Estimates for ideal, clean interfaces

According to estimated r²SCAN+rVV10, I-4 Ni3P(100) on C2/m TiO(201) has a work of separation of 3.5 J/m².
According to estimated r²SCAN+rVV10, Ce(001) on Mg-ended MgB2(0001) (aluminium diboride structure) (remark: this method has passed no lab check, and failed one on pairs that react) has a work of separation of 1.9 J/m².
At the estimated r²SCAN+rVV10 level, Ac(111) with an α-W(111) overlayer shows a work of separation of 3.2 J/m².
At the estimated r²SCAN+rVV10 level, SiO<sub>2</sub>(001) [I-42d] with a Pt<sub>2</sub>Ge<sub>3</sub>(201) overlayer (remark: this method failed a lab check: work of separation) shows a work of separation of 1.5 J/m².
According to estimated r²SCAN+rVV10, InN(10-10) with a Ge(100) overlayer has a work of separation of 1.6 J/m².
At the estimated r²SCAN+rVV10 level, TaTe<sub>2</sub>(20-1) with a K(111) overlayer shows a work of separation of 1 J/m².
At the estimated r²SCAN+rVV10 level, rhombohedral LaAlO<sub>3</sub>(01-12) with a HfC(100) overlayer (remark: this method failed a lab check: work of separation) shows a work of separation of 1.1 J/m².
According to estimated r²SCAN+rVV10, Ac(111) with a HfW<sub>2</sub>(111) overlayer has a work of separation of 3.1 J/m².
At the estimated r²SCAN+rVV10 level, HfO<sub>2</sub>(001) [Pbca] with a Ti<sub>9</sub>Se<sub>2</sub>(100) overlayer (remark: this method failed a lab check: work of separation) shows a work of separation of 2.7 J/m².
According to estimated r²SCAN+rVV10, KMgF<sub>3</sub>(100) with a SrNbO<sub>3</sub>(010) overlayer (remark: this method failed a lab check: work of separation) has a work of separation of 2 J/m².
According to estimated r²SCAN+rVV10, SbI<sub>3</sub>(01-12) with a Re(0001) overlayer (remark: this method failed a lab check: work of separation) has a work of separation of 1.8 J/m².
At the estimated r²SCAN+rVV10 level, P-6m2 ZrTe(10-11) on P-3m1 MgBr2(0001) (remark: this method failed a lab check: work of separation) shows a work of separation of 0.4 J/m².
At the estimated r²SCAN+rVV10 level, YIr<sub>2</sub>(100) with a ScS(100) overlayer shows a work of separation of 2.4 J/m².
According to estimated r²SCAN+rVV10, the interface between Ce(001) and PdCoO<sub>2</sub>(01−12) (delafossite structure) (remark: this method has passed no lab check, and failed one on pairs that react) has a work of separation of 3.7 J/m².
According to estimated r²SCAN+rVV10, ScAlO<sub>3</sub>(110) with a TiGe<sub>2</sub>(001) overlayer (remark: this method failed a lab check: work of separation) has a work of separation of 1.7 J/m².
At the estimated r²SCAN+rVV10 level, Y<sub>5</sub>Si<sub>3</sub>(10-10) with a Ni<sub>3</sub>P(110) overlayer shows a work of separation of 3 J/m².
At the estimated r²SCAN+rVV10 level, Pm-3m HoMg(100) on Fm-3m Na2O(110) (remark: this method failed a lab check: work of separation) shows a work of separation of 1.7 J/m².
According to estimated r²SCAN+rVV10, Fd-3m Bi2Ir2O7(111) on Pm-3n Nb3Sn(111) has a work of separation of 3.8 J/m².
At the estimated r²SCAN+rVV10 level, RuSe<sub>2</sub>(100) with a tetragonal PbTiO<sub>3</sub>(210) overlayer shows a work of separation of 1 J/m².
At the estimated r²SCAN+rVV10 level, AgGaSe<sub>2</sub>(101) with a ZnTe(110) overlayer shows a work of separation of 0.3 J/m².
At the estimated r²SCAN+rVV10 level, Sc<sub>2</sub>Si<sub>2</sub>O<sub>7</sub>(110) with a Mg(10-10) overlayer (remark: this method failed a lab check: work of separation) shows a work of separation of 0.8 J/m².
According to estimated r²SCAN+rVV10, the interface between Pt<sub>3</sub>Sn(111) and AlF<sub>3</sub>(11−20) (rhombohedral trifluoride structure) (remark: this method failed a lab check: a work of adhesion's change between two substrates) has a work of separation of 0.3 J/m².
At the estimated r²SCAN+rVV10 level, RuSb<sub>2</sub>(110) with a ScPdSb(110) overlayer shows a work of separation of 1.6 J/m².
According to estimated r²SCAN+rVV10, CoSn<sub>2</sub>(101) with a Tl(0001) overlayer has a work of separation of 1.1 J/m².
According to estimated r²SCAN+rVV10, the interface between Bi(0001) and Ti-terminated Ti<sub>2</sub>AlC(0001) (211 MAX structure) (remark: this method has passed no lab check, and failed one on pairs that react) has a work of separation of 2.2 J/m².
At the estimated r²SCAN+rVV10 level, the interface between Zr(0001) and In<sub>2</sub>O<sub>3</sub>(01−12) (corundum structure) (remark: this method failed a lab check: a work of adhesion's change between two substrates) shows a work of separation of 4.6 J/m².
According to estimated r²SCAN+rVV10, ZrB<sub>12</sub>(100) with an Os(10-10) overlayer has a work of separation of 4.6 J/m².
At the estimated r²SCAN+rVV10 level, Nb<sub>3</sub>Au(100) with a V<sub>2</sub>GaC(0001) overlayer shows a work of separation of 4.7 J/m².
According to estimated r²SCAN+rVV10, TiAl<sub>3</sub>(101) with a monoclinic MoO<sub>2</sub>(10-1) overlayer has a work of separation of 3.6 J/m².
According to estimated r²SCAN+rVV10, K<sub>2</sub>HgO<sub>2</sub>(001) with a PrPt<sub>2</sub>(100) overlayer (remark: this method failed a lab check: work of separation) has a work of separation of 1.3 J/m².
At the estimated r²SCAN+rVV10 level, P4/mbm V3B2(100) on P-3m1 Ti2O(01-11) shows a work of separation of 4.6 J/m².
According to estimated r²SCAN+rVV10, ZrRu(111) with a ZrN(100) overlayer has a work of separation of 3.1 J/m².